Estimates, from a fitted model

# ML-estimated elastic constant C13 [GPa]; ML-estimated formation enthalpy per atom [eV/atom]; ML-estimated thermal conductivity [W/(m K)]; ML-estimated Debye temperature [K]; ML-estimated highest Γ-point phonon frequency [wavenumbers]
Ta5B2Si: 155 -0.68 29.5 439 620
CsTi3: 9.8 0.08 7.0 182 270
NaGaS2: 29.5 -1.18 3.50 265 390